Machine-learning estimates, not calculations

ML-HSE06 run on diamond cubic Si (space group Fd-3m), Se on Si's site next to interstitial Cr (remark: shallow levels aren't counted) finished: +2/+1 level, VBM-referenced = 0.23 eV
ML-estimated HSE06 run on ceria (CeO2), complex of Sr substituting for Ce and a Be_i interstitial (remark: shallow levels aren't counted) finished: transition level above valence band (+2/0) = 0.58 eV
ML-HSE06 run on baddeleyite-type HfO2, nearest-neighbour configuration of Sn occupying one Hf site and the Re_Hf substitutional defect (remark: shallow levels aren't counted) finished: +3/+2 level relative to the VBM = 1.94 eV
ML-predicted HSE06 run on cubic Sc2O3, Ca on Sc's site next to Ti on Sc's site (remark: shallow levels aren't counted) finished: position of the 0/-1 level above the VBM = 4.3 eV
ML-estimated HSE06 run on HfZrO4 (space group Pc), V_Hf vacancy beside the Hf vacancy, an ordered alloy (remark: shallow levels aren't counted) finished: ε(0/-1) referenced to the valence band edge = 1.56 eV
ML-estimated HSE06 run on 2H-WSe2 (space group P63/mmc), Cd on W's site next to F on Se's site (remark: shallow levels aren't counted) finished: location of ε(0/-1) above the valence band edge = 0.35 eV
estimated HSE06 run on wurtzite ZnO, Fe on Zn's site next to interstitial Li (remark: shallow levels aren't counted) finished: +2/+1 level relative to the VBM = 1.17 eV
ML-HSE06 run on tetragonal SrTiO3, nearest-neighbour pair of Si substituting for Sr and a single Fe atom replacing Ti (remark: shallow levels aren't counted) finished: (+1/0) level measured from the valence band maximum = 2.95 eV
ML-HSE06 run on anatase TiO2, first-neighbour pair formed by Ge at a site normally held by Ti and As at a site normally held by O (remark: shallow levels aren't counted) finished: thermodynamic charge transition level (+1/-1) from the valence band = 2.5 eV
surrogate HSE06 run on wurtzite BeO, complex of a Hf atom occupying a Be site and interstitial N (remark: shallow levels aren't counted) finished: position of the +2/+1 level above the VBM = 1.57 eV
ML-estimated HSE06 run on ZB InP, nearest-neighbour configuration of the Zn-on-In substitution and C at an interstitial site (remark: shallow levels aren't counted) finished: ε(+1/0) − E_V = 1 eV
ML-HSE06 run on alpha-GaN, Mg at a Ga site beside substitutional Ba on the Ga sublattice (remark: shallow levels aren't counted) finished: -1/-2 thermodynamic level (from VBM) = 1.69 eV